Calculated results with some random noise added

Calculations on the Si_Zn–V_Zn complex, q = 0 in ZnTe in F-43m (zinc-blende) with approximate r2SCAN yield a migration barrier (in all three dimensions) of 2.17 eV.

With approximate r2SCAN, we obtain for the Ni interstitial in charge state 0 in wurtzite AlN a migration barrier (within the (0 0 1) plane) of 1.02 eV.

With approximate r2SCAN, we obtain for Ca on Ga moving with a neighbouring V_Ga in the -4 charge state in GaP in F-43m (zinc-blende) (remark: The guest and the vacancy have formal charges of one sign, so they may repel, and be kept together only by the definition; The r2SCAN search in 216 sites also met a path whose top is at only about 1.9 eV) a migration barrier (in all three dimensions) of 1.79 eV.

With approximate HSE06, we obtain for N occupying one O site next to a single Al atom replacing Ge in rutile GeO2 (remark: Al_Ge–N_O(+3) has rearranged away from the named sites) a thermodynamic +3/-1 level above the valence band of 1.32 eV.

With approximate HSE06, we obtain for the H interstitial next to one Au atom in place of a host Si atom in diamond cubic Si in Fd-3m a binding energy (attraction positive) for Au_Si(-1) + H_i(-1) → Au_Si–H_i(-2) of 1.18 eV.

With approximate r2SCAN, we obtain for interstitially diffusing Mn, q = +1 in GaAs (zinc-blende, unpaired electrons: 4) a kinetic barrier to long-range diffusion (in all three dimensions) of 0.41 eV.

With approximate HSE06, we obtain for Ta occupying one Hf site directly beside Zr occupying one Hf site in monoclinic HfO2 a transition level below conduction band (0/-1) of 0.48 eV.

Calculations on a nearest-neighbor pair of lanthanum on the aluminum site and carbon at an aluminum site in α-Al2O3 with approximate HSE06 yield a binding energy of the pair in charge state 0 of 1.07 eV.

Calculations on a nearest-neighbor pair of a missing oxygen atom and nitrogen at an oxygen site in MgO in Fm-3m with approximate HSE06 yield a pair binding energy (N_O(-1) + v_O(0) → N_O–v_O(-1)) of 0.26 eV.

With approximate HSE06, we obtain for La on Hf's site next to W on Hf's site in Hf0.5Zr0.5O2 in hafnia's polar orthorhombic form, with Hf and Zr in alternate (001) planes a binding energy (attraction positive) for La_Hf(-1) + W_Hf(-1) → La_Hf–W_Hf(-2) of -0.28 eV.

Calculations on a C atom occupying a Si site next to F substituting for O in α-quartz SiO2 with approximate HSE06 yield a +1/0 ionization level above the VBM of 5.28 eV.

With approximate HSE06, we obtain for a nearest-neighbor pair of potassium replacing a tin atom and gallium substituting for tin in α-SnO in P4/nmm a binding energy (positive if they attract) (Ga_Sn(+1) + K_Sn(-1) → Ga_Sn–K_Sn(0)) of 0.85 eV.

With approximate HSE06, we obtain for the nearest-neighbour pair of substitutional N on the O site and the Y monovacancy in cubic Y2O3 an energy of the +1/0 transition above the valence band top of 2.98 eV.

With approximate HSE06, we obtain for a vacancy on the N site beside Si on the B site in h-BN in P63/mmc (remark: Si_B–v_N(0) has rearranged away from the named sites) a (+1/0) level measured from the valence band maximum of 1.57 eV.

With approximate HSE06, we obtain for a single F atom replacing C in the first coordination shell of C substituting for Si in 4H-SiC a binding energy (positive if they attract) (C_Si(0) + F_C(+1) → C_Si–F_C(+1)) of 1.33 eV.

With approximate HSE06, we obtain for In at a Ge site paired with the Ge vacancy in Ge-I a charge-conserving binding energy for In_Ge(-1) + v_Ge(-2) → In_Ge–v_Ge(-3) of 1.13 eV.